BaTm<sub>2</sub>NiO<sub>5</sub> (Immm, No. 71) was studied in ML-r2SCAN+U, where its m<sub>h</sub>* along c equals 3 m_e.
AcCuTh<sub>2</sub>N<sub>4</sub> (I-4m2, No. 119) (T = 300 K) was studied in ML-DFT (r2SCAN), where its lattice thermal conductivity at a crystallite size of 100 nm equals 3.6 W m-1 K-1.
Within ML-DFT (r2SCAN), SrIn<sub>2</sub>Cu<sub>2</sub>AgGe (Cm, No. 8) is found to have an ε<sub>2</sub>^inter(5 eV) of 4.7.
Cs2ZrSe3 (Cmcm) was studied in ML-r2SCAN+rVV10, where its largest phonon band gap equals 29 cm^-1.